Approximate values from a learned model for materials that may not exist:

TbScS3 [Pnma] by ML-r2SCAN => electronic permittivity by r2SCAN 7.24
Ra5Sr3O12F [I4/mmm, no. 139] by ML-r2SCAN+U and HSE06 => electronic permittivity 3.29
Ra3Ga6SnTe10S4 [P21, no. 4] by ML-r2SCAN and r2SCAN+rVV10 => electronic permittivity 6.93
K2Sb2TeS3 [P1, no. 1] by ML-r2SCAN+rVV10 and PBEsol+U => electronic permittivity 7.17
K2RbTlBr6 [P6322, no. 182] by ML-r2SCAN and r2SCAN+rVV10 => electronic permittivity 3.02
AgGaSiO4 [R3c, no. 161] by ML-r2SCAN => electronic permittivity 2.60
SrB2Se4 [Cc, no. 9] by ML-r2SCAN and r2SCAN+rVV10 => electronic permittivity 5.47
Ba3La5Cu5Ag2S5O10 [P-1, no. 2] by ML-r2SCAN and r2SCAN+rVV10 => electronic permittivity 6.20